All values below are estimates from a machine-learned model of what the named method would give, not calculations or measurements. Some random noise has been added.

For a complex of one vacancy and one Mg on adjoining lattice sites in germanium (Ge) with a single Co interstitial attached (remark: all defects neutral), we find the ML-estimated hybrid DFT (HSE06) interstitial trapping energy to be 1.68 eV.
Within ML-estimated hybrid DFT (HSE06), the binding energy (positive if they attract) (between neutral defects) for a vacancy of Sr next to Zr on Ti's site in tetragonal SrTiO3 (I4/mcm) comes to about 0.3 eV.
ML-estimated hybrid DFT (HSE06) | an As-site vacancy adjacent to interstitial Hf (V$_\text{As}$–Hf$_\text{i}$) in cubic boron arsenide (F$\bar{4}$3m) | binding energy of the complex (neutral defects, energy cost of separating the pair) | about 4.7 eV
We consider a vacancy whose nearest neighbours include two C and one B in Si (remark: all defects neutral), for which the ML-estimated hybrid DFT (HSE06) total vacancy-dopant binding energy is 1.6 eV.
Within ML-estimated hybrid DFT (HSE06), the pairing energy (energy released on pairing) for neutral pair from neutral constituents for a nearest-neighbor Ptᵢ–Sn_In pair in zinc-blende InP comes to 0.04 eV.
Q: What is the ML-estimated r²SCAN+rVV10 relaxed interfacial work of separation for the chromium (110)/nickel germanide (011) (MnP structure) junction incorporating Cl at 12.6 atoms per nm² (remark: this method has passed no lab check, and failed one on pairs that react)? A: 0.93 J/m^2.
In the ML-estimated DFT (r2SCAN) description of one Ag atom in an interstitial position placed at the Si0.6Ca0.4O1.16N0.29-on-SiGe (100) interface (remark: an idealized interface; a learned potential made the glass), the interface segregation energy is -2.0 eV.
ML-estimated DFT (r2SCAN) puts the dopant segregation energy (positive if the dopant prefers the semiconductor interior to every interface site) for one Bi atom in place of a host Si atom at the buried interface of osmium-covered silicon (111) (remark: an idealized interface) at about -0.6 eV.
Turning to interstitial Nb next to interstitial Ti in diamond cubic Si (Fd-3m), the ML-estimated hybrid DFT (HSE06) binding energy (positive if they attract) (between neutral defects) amounts to about 1.2 eV.
